Estimated by a model fitted to DFT

hafnium oxide HfO2 (space group Pca21), copper diffusing interstitially, polar orthorhombic, net charge 0 by ML-HSE06 hybrid DFT -> migration barrier 1.23 eV